Machine-learning estimates, not calculations

Task: estimate the ML-estimated r²SCAN+rVV10 result for niobium arsenide (001) on a molybdenum diphosphide (010) substrate.
Answer: work of interfacial separation 3.59 J/m^2

Task: estimate the ML-estimated r²SCAN+rVV10 result for Fm-3m ScSe(100) on Pnma PbCl2(001) (remark: this method failed a lab check: work of separation).
Answer: work of interfacial separation 0.52 J/m^2

Q: What does ML-estimated r²SCAN+rVV10 give for trimolybdenum silicide (100) on a molybdenum (110) substrate?
A: The work of interfacial separation is 4.73 J/m^2.

Task: estimate the ML-estimated r²SCAN+rVV10 result for Fe(110) on Al2SiO5(101) (andalusite structure) (remark: this method failed a lab check: a work of adhesion's change between two substrates).
Answer: work of separation (WoS) 1.22 J/m^2

Q: What does ML-estimated r²SCAN+rVV10 give for iron (110) on a scandium vanadate (100) substrate (remark: this method failed a lab check: work of separation)?
A: The work of interfacial separation is 1.43 J/m^2.

Q: What does ML-estimated r²SCAN+rVV10 give for Gd₂BiO₂ (001) on a dititanium carbide (100) substrate?
A: The work of interfacial separation is 2.43 J/m^2.

Q: What does ML-estimated r²SCAN+rVV10 give for titanium (101̄0) on a CaGa₄O₇ (100) substrate (remark: this method failed a lab check: work of separation)?
A: The work of interfacial separation is 4.05 J/m^2.

Task: estimate the ML-estimated r²SCAN+rVV10 result for hexagonal molybdenum disulfide (0001) on a cesium hexachloroplumbate(IV) (111) substrate.
Answer: work of interfacial separation 0.22 J/m^2

Task: estimate the ML-estimated r²SCAN+rVV10 result for ruthenium dioxide (101) on a Ti₈C₅ (0001) substrate.
Answer: work of interfacial separation 5.99 J/m^2

Task: estimate the ML-estimated r²SCAN+rVV10 result for lithium fluoride (100) on a rubidium fluoride (100) substrate.
Answer: work of interfacial separation 0.34 J/m^2

Q: What does ML-estimated r²SCAN+rVV10 give for NdGa₂ (0001) on a lead (110) substrate?
A: The work of interfacial separation is 1.76 J/m^2.

Q: What does ML-estimated r²SCAN+rVV10 give for beryllium telluride (111)B on a hexagonal silicon nitride (0001) substrate?
A: The work of interfacial separation is 1.81 J/m^2.

Q: What does ML-estimated r²SCAN+rVV10 give for silver sulfate (111) on a silicon (110) substrate?
A: The work of interfacial separation is 1.61 J/m^2.

Task: estimate the ML-estimated r²SCAN+rVV10 result for VIr₃ (111) on a titanium hydride (101) substrate.
Answer: work of interfacial separation 3.69 J/m^2

Task: estimate the ML-estimated r²SCAN+rVV10 result for sodium (100) on an YGe₃ (001) substrate.
Answer: work of interfacial separation 1.1 J/m^2

Task: estimate the ML-estimated r²SCAN+rVV10 result for Sc₅Si₃ (101̄0) on a zinc aluminate (110) substrate (remark: this method failed a lab check: work of separation).
Answer: work of interfacial separation 2.48 J/m^2

Q: What does ML-estimated r²SCAN+rVV10 give for ZrRh₃ (100) on a zirconium tritelluride (001) substrate?
A: The work of interfacial separation is 2.27 J/m^2.

Q: What does ML-estimated r²SCAN+rVV10 give for sodium (100) on a RbTbSe₂ (0001) substrate (remark: this method failed a lab check: work of separation)?
A: The work of interfacial separation is 0.24 J/m^2.

Task: estimate the ML-estimated r²SCAN+rVV10 result for Pm-3m PrCd(111) on Cmc21 Si2N2O(110) (remark: this method failed a lab check: work of separation).
Answer: work of interfacial separation 2.43 J/m^2

Task: estimate the ML-estimated r²SCAN+rVV10 result for Ca₂AsI (0001) on a manganese titanate (0001) substrate.
Answer: work of interfacial separation 0.29 J/m^2

Task: estimate the ML-estimated r²SCAN+rVV10 result for cesium dichloroiodide (011̄2) on a hexagonal molybdenum disulfide (0001) substrate.
Answer: work of interfacial separation 0.2 J/m^2

Task: estimate the ML-estimated r²SCAN+rVV10 result for I-42d CuPN2(100) on Pnma GeSe(100).
Answer: work of interfacial separation 1.72 J/m^2

Task: estimate the ML-estimated r²SCAN+rVV10 result for Pm-3m TmAu(110) on P4mm BaTiO3(100) (remark: this method failed a lab check: work of separation).
Answer: work of interfacial separation 2.55 J/m^2

Q: What does ML-estimated r²SCAN+rVV10 give for ScAl₃C₃ (0001) on an osmium diantimonide (010) substrate?
A: The work of interfacial separation is 2.76 J/m^2.

Q: What does ML-estimated r²SCAN+rVV10 give for zirconium (101̄1) on a calcium orthostannate (010) substrate (remark: this method failed a lab check: work of separation)?
A: The work of interfacial separation is 5.03 J/m^2.

Q: What does ML-estimated r²SCAN+rVV10 give for sodium (110) on a 4H silicon carbide (101̄0) substrate (remark: this method failed a lab check: work of separation)?
A: The work of interfacial separation is 1.65 J/m^2.

Q: What does ML-estimated r²SCAN+rVV10 give for Pnma SnS(100) on Pnma GeSe(001)?
A: The work of interfacial separation is 0.29 J/m^2.

Q: What does ML-estimated r²SCAN+rVV10 give for antimony selenide (100) on a calcium zirconate (010) substrate?
A: The work of interfacial separation is 0.46 J/m^2.

Task: estimate the ML-estimated r²SCAN+rVV10 result for Nb₂Se (100) on an ytterbium (111) substrate.
Answer: work of interfacial separation 1.76 J/m^2

Task: estimate the ML-estimated r²SCAN+rVV10 result for Pnma Fe3C(010) on P-3m1 TiTe2(0001).
Answer: work of interfacial separation 1.59 J/m^2

Task: estimate the ML-estimated r²SCAN+rVV10 result for erbium oxyselenide (011̄1) on a silicon (110) substrate.
Answer: work of interfacial separation 1.31 J/m^2

Task: estimate the ML-estimated r²SCAN+rVV10 result for yttrium diboride (101̄1) on a titanium disilicide (010) [Fddd] substrate.
Answer: work of interfacial separation 2.55 J/m^2